Cr₉V₃Al₁₀Ta₂ (space group Cmmm, orthorhombic)
functional: ML-r²SCAN
Fermi-level DOS including spin-orbit effects: 0.472 per eV per atom

Pd₆InMg₂Y₆ (space group P4/mmm, tetragonal)
functional: ML-r²SCAN
Fermi-level DOS including spin-orbit effects: 0.610 per eV per atom

Ir₂Pd₆S (space group C2/m, monoclinic)
functional: ML-r²SCAN
Fermi-level DOS including spin-orbit effects: 0.95 per eV per atom

HfCu₂K₂Te₄ (space group C2/m, monoclinic)
functional: ML-r2SCAN+rVV10
Fermi-level DOS including spin-orbit effects: 0.070 per eV per atom